{"compound": "a-Si0.71Y0.24Ti0.05O1.88", "method": "ML-r2SCAN", "remark": "a learned potential made the glass", "formation energy [eV/atom]": -3.13}
{"compound": "a-Se0.82Ge0.09Ga0.09", "method": "ML-r²SCAN+D3", "remark": "a learned potential made the glass", "formation energy [eV/atom]": -0.12}
{"compound": "amorphous V64Ti18Al18 oxynitride with 30% N", "method": "ML-r2SCAN", "remark": "a learned potential made the glass", "formation energy [eV/atom]": -2.06}
{"compound": "a-Al0.83Ta0.11Y0.06Ox", "method": "ML-r2SCAN", "remark": "a learned potential made the glass", "formation energy [eV/atom]": -3.13}
{"compound": "a-Te0.77Si0.23", "method": "ML-r²SCAN+D3", "remark": "a learned potential made the glass", "formation energy [eV/atom]": 0.05}
{"compound": "amorphous As oxynitride with 27% N", "method": "ML-r2SCAN", "remark": "a learned potential made the glass", "formation energy [eV/atom]": -1.35}
{"compound": "a-Mg0.74Sc0.26O1.13", "method": "ML-r2SCAN", "remark": "a learned potential made the glass", "formation energy [eV/atom]": -2.97}
{"compound": "a-Te0.59Sb0.29Ga0.12", "method": "ML-r²SCAN+D3", "remark": "a learned potential made the glass", "formation energy [eV/atom]": -0.09}
{"compound": "a-Si0.86Mg0.1Ta0.04Ox", "method": "ML-r2SCAN", "remark": "a learned potential made the glass", "formation energy [eV/atom]": -2.90}
{"compound": "a-Y0.37Si0.36La0.19Ti0.08O1.72", "method": "ML-r2SCAN", "remark": "a learned potential made the glass", "formation energy [eV/atom]": -3.45}
{"compound": "a-La0.51Ba0.26Si0.23O1.48", "method": "ML-r2SCAN", "remark": "a learned potential made the glass", "formation energy [eV/atom]": -3.35}
{"compound": "a-Al0.72La0.21Si0.07O1.54", "method": "ML-r2SCAN", "remark": "a learned potential made the glass", "formation energy [eV/atom]": -3.26}